Estimated by a model fitted to DFT

formula, space group, system, functional, migration barrier [eV]
wurtzite AlN, -, "V_Al-mediated Ta_Al diffusion, q=-1", ML-HSE, 3
4H-CSi, -, "V_Si-mediated N_Si diffusion, q=-1", estimated r²SCAN, 6.31
bulk 2H-Se2W, -, "interstitial gallium diffusion, q=+1", surrogate r²SCAN, 1.32
bixbyite In2O3, -, "V_O-mediated C_O diffusion, q=0", surrogate r²SCAN, 1.99
ZrO2, P42/nmc, "vanadium migration by the interstitial mechanism, tetragonal, charge +2", estimated HSE, 2.43
zinc-blende SeZn, -, "interstitial phosphorus diffusion, q=+5", ML-estimated r²SCAN, 2
zinc-blende TeZn, -, "interstitial niobium diffusion, q=+2", ML-predicted HSE, 1.48
GaAs, F-43m, "P migration by the interstitial mechanism, zinc-blende, charge +3", ML-r²SCAN, 1.26
α-quartz O2Si, -, "interstitial rhenium diffusion, q=0", ML-r²SCAN, 1.19
diamond-cubic Ge, -, "V_Ge-mediated Sb_Ge diffusion, q=-1", ML-estimated r²SCAN, 0.98
β-Ga2O3, -, "interstitial carbon diffusion, q=+2", ML-predicted HSE, 1.42
zinc-blende AsB, -, "interstitial chromium diffusion, q=+3", ML-estimated HSE, 2.46